Every entry in this file is a machine-learned estimate of what the listed functional would return, not a calculated or measured result. Some random noise has been added.

The estimated HSE06 functional places the interstitial binding energy (relative to the existing neutral cluster and a distant neutral interstitial, positive if bound) for the Mn interstitial attached to a vacancy whose nearest neighbours include three Be in Si (Fd-3m) at about 2.13 eV.
For Sn on the Si sublattice at the junction of amorphous Nb2O5 and Si(001) (remark: an idealized interface; a learned potential made the glass), the interfacial dopant segregation energy at the estimated r2SCAN level of theory is -0.6 eV.
When Si containing Al at an interstitial site and the Ge-on-Si substitution as nearest neighbours is treated with estimated HSE06, the defect-pair binding energy (all species neutral, positive for attraction) is 0.22 eV.
The segregation energy (energy change on moving the dopant from inside the semiconductor to its most stable interface site) that estimated r2SCAN assigns to an interface between ZrGe (FeB type) and SiGe(001) containing Be occupying one Si site (remark: an idealized interface) is -1.34 eV.
Q: What is the estimated r2SCAN minimum segregation energy (interface minus semiconductor interior, at the most favourable site) for the Ti_i defect at the plane of contact between RhSi and SiGe(001) (remark: an idealized interface)? A: -2.6 eV.
Evaluating the work of separation after relaxation for the Sn(100)/Ta-ended Ta2N(0001) (ε-Fe2N structure) interface after the addition of Cl at 1/4 monolayer coverage (remark: this method has passed no lab check, and failed one on pairs that react) with estimated r2SCAN+rVV10 gives 2.4 J/m2.
